Crystal & Theory & Remark & Predicted optical gap E$_{opt}$ from Tauc extrapolation [eV] \\
\hline
amorphous As25Ge23Te52 & ML-r²SCAN with HSE06's shift & a learned potential made the glass; this method failed a lab check & 0.6 \\
amorphous Zr50Ni50 oxide & ML-r²SCAN with HSE06's shift & a learned potential made the glass; this method failed a lab check & 4.6 \\
amorphous Zn78Ni13Si9 oxide & ML-r²SCAN with HSE06's shift & a learned potential made the glass; this method failed a lab check & 2.6 \\
amorphous niobium lanthanum yttrium oxide (Nb$_{0.42}$La$_{0.38}$Y$_{0.2}$O$_{1.92}$) & ML-r²SCAN with HSE06's shift & a learned potential made the glass; this method failed a lab check & 4.6 \\
amorphous Ga31Ge13Se56 & ML-r²SCAN with HSE06's shift & a learned potential made the glass; this method failed a lab check & 1.5 \\
amorphous Sb50Ge27Zn13Al10 oxide & ML-r²SCAN with HSE06's shift & a learned potential made the glass; this method failed a lab check & 3.1 \\
a-As-Te-Sb (34 at.% Te and 26 at.% Sb, balance As) & ML-r²SCAN with HSE06's shift & a learned potential made the glass; this method failed a lab check & 0.5 \\
amorphous Sb20S34Te46 & ML-r²SCAN with HSE06's shift & a learned potential made the glass; this method failed a lab check & 0.7 \\
amorphous Si88Ni12 oxynitride with 50% N & ML-r²SCAN with HSE06's shift & a learned potential made the glass; this method failed a lab check & 4.1 \\
amorphous hafnium tellurium strontium titanium oxide (Hf$_{0.53}$Te$_{0.19}$Sr$_{0.17}$Ti$_{0.11}$O$_{1.83}$) & ML-r²SCAN with HSE06's shift & a learned potential made the glass; this method failed a lab check & 4.1 \\
amorphous silicon zirconium boron phosphorus oxide (Si$_{0.48}$Zr$_{0.19}$B$_{0.17}$P$_{0.16}$O$_{1.995}$) & ML-r²SCAN with HSE06's shift & a learned potential made the glass; this method failed a lab check & 6.0 \\
a-Se-Sb-Zr (30 at.% Sb and 3 at.% Zr, balance Se) & ML-r²SCAN with HSE06's shift & a learned potential made the glass; this method failed a lab check & 1.3 \\
amorphous Ta42Al37Hf21 oxide & ML-r²SCAN with HSE06's shift & a learned potential made the glass; this method failed a lab check & 4.9 \\
amorphous hafnium yttrium aluminum oxide (Hf$_{0.49}$Y$_{0.32}$Al$_{0.19}$O$_{1.745}$) & ML-r²SCAN with HSE06's shift & a learned potential made the glass; this method failed a lab check & 5.6 \\
amorphous Al72La19Hf9 oxynitride with 52% N & ML-r²SCAN with HSE06's shift & a learned potential made the glass; this method failed a lab check & 4.0 \\
a-Ta-Sb-Si (32 at.% Sb and 21 at.% Si, balance Ta) & ML-r²SCAN with HSE06's shift & a learned potential made the glass; this method failed a lab check & 2.1 \\
amorphous La63Pb37 oxide & ML-r²SCAN with HSE06's shift & a learned potential made the glass; this method failed a lab check & 2.8 \\
amorphous aluminum titanium hafnium oxide (Al$_{0.49}$Ti$_{0.33}$Hf$_{0.18}$O$_{1.755}$) & ML-r²SCAN with HSE06's shift & a learned potential made the glass; this method failed a lab check & 4.3 \\
amorphous magnesium yttrium tungsten oxide (Mg$_{0.62}$Y$_{0.27}$W$_{0.11}$O$_{1.355}$) & ML-r²SCAN with HSE06's shift & a learned potential made the glass; this method failed a lab check & 4.4 \\
amorphous As18Se82 & ML-r²SCAN with HSE06's shift & a learned potential made the glass; this method failed a lab check & 1.5 \\
amorphous zirconium lanthanum hafnium oxide (Zr$_{0.6}$La$_{0.3}$Hf$_{0.1}$O$_{1.85}$) & ML-r²SCAN with HSE06's shift & a learned potential made the glass; this method failed a lab check & 5.2 \\
a-Ge-As-Te-S (31 at.% As, 21 at.% Te and 11 at.% S, balance Ge) & ML-r²SCAN with HSE06's shift & a learned potential made the glass; this method failed a lab check & 0.5 \\
amorphous Si72Mg18Ti10 oxide & ML-r²SCAN with HSE06's shift & a learned potential made the glass; this method failed a lab check & 4.6 \\
amorphous Ca44Si26B21Co9 oxide & ML-r²SCAN with HSE06's shift & a learned potential made the glass; this method failed a lab check & 5.1 \\